Surrogate-model predictions

1. hexagonal TiSe (10-10)/fluorite-type NiSi2 (111) stack: ML-r²SCAN+rVV10 work of separation per unit area 1.3 J/m^2
2. F-43m AlAs(100) on P-3m1 CaMg2Sb2(0001): ML-r²SCAN+rVV10 work of separation per unit area 1.1 J/m^2
3. R-3m NaHoS2(10-14) on Fm-3m LiF(100): ML-r²SCAN+rVV10 work of separation per unit area 0.5 J/m^2
4. Fd-3m NdMg2(100) on P-6m2 WC(10-10): ML-r²SCAN+rVV10 work of separation per unit area 3.3 J/m^2
5. C2/c Pd5B2(100) on P4/mbm Hf3Ge2(110): ML-r²SCAN+rVV10 work of separation per unit area 4 J/m^2
6. tetragonal LaCuOSe (100)/cubic CdS (110) stack: ML-r²SCAN+rVV10 work of separation per unit area 0.7 J/m^2
7. CoAl(110) on GaN(10−10) (wurtzite structure): ML-r²SCAN+rVV10 (remark: this method failed its lab check) interface separation energy 2.2 J/m^2
8. orthorhombic BaTiO3 (100)/tetragonal GeO2 (100) stack: ML-r²SCAN+rVV10 work of separation per unit area 1.1 J/m^2
9. cubic LuPd (110)/tetragonal TaMoN (001) stack: ML-r²SCAN+rVV10 work of separation per unit area 1.9 J/m^2
10. Pm-3m BaNbO3(110) on Fm-3m Li2Te(111): ML-r²SCAN+rVV10 (remark: this method failed a lab check: work of separation) work of separation per unit area 0.7 J/m^2
11. Pnma Sr2Sn(100) on Pnma GdScO3(110): ML-r²SCAN+rVV10 work of separation per unit area 1.6 J/m^2
12. CsCl-type HoHg (100)/tetragonal BiOI (001) stack: ML-r²SCAN+rVV10 (remark: this method failed a lab check: work of separation) work of separation per unit area 1.5 J/m^2
13. cubic YSe (100)/cubic LaMg2 (110) stack: ML-r²SCAN+rVV10 work of separation per unit area 1.1 J/m^2
14. Pm-3m YPd3(111) on R3m BaTiO3(11-20): ML-r²SCAN+rVV10 (remark: this method failed a lab check: work of separation) work of separation per unit area 1.4 J/m^2
15. γ′-Cu3Al (001)/monoclinic As2Te3 (100) stack: ML-r²SCAN+rVV10 (remark: this method failed a lab check: work of separation) work of separation per unit area 1 J/m^2
16. interface between RuAl (110) and Li3PO4 (010): ML-r²SCAN+rVV10 (remark: this method failed a lab check: a work of adhesion's change between two substrates) interface separation energy 0.8 J/m^2
17. cubic Pd3Sn (100)/cubic Ir (110) stack: ML-r²SCAN+rVV10 work of separation per unit area 4.2 J/m^2
18. orthorhombic PtGe (011)/monoclinic Ga2S3 (010) stack: ML-r²SCAN+rVV10 (remark: this method failed a lab check: work of separation) work of separation per unit area 0.6 J/m^2
19. cubic YPt3 (110)/hexagonal Nb3S4 (10-10) stack: ML-r²SCAN+rVV10 work of separation per unit area 2.5 J/m^2
20. fcc Ag (111)/orthorhombic Cs2S3 (010) stack: ML-r²SCAN+rVV10 (remark: this method failed a lab check: work of separation) work of separation per unit area 0.4 J/m^2
21. monoclinic Te2O5 (001)/palmierite-type Ba3P2O8 (0001) stack: ML-r²SCAN+rVV10 work of separation per unit area 0.3 J/m^2
22. interface between Sr (001) and ZrO2-terminated BaZrO3 (001): ML-r²SCAN+rVV10 (remark: this method failed a lab check: a work of adhesion's change between two substrates) interface separation energy 1.4 J/m^2
23. trigonal HfTe2 (0001)/bcc Mo (111) stack: ML-r²SCAN+rVV10 work of separation per unit area 1.6 J/m^2
24. Pm-3m ScPt3(100) on I4/mmm WSi2(001): ML-r²SCAN+rVV10 work of separation per unit area 4.6 J/m^2